Estimated by a model fitted to DFT

surrogate r²SCAN+rVV10 run on film of RuAl(110) on WSi-terminated W₅Si₃(110) (remark: this method has passed no lab check, and failed one on pairs that react) finished: work of separation = 4.78 J/m^2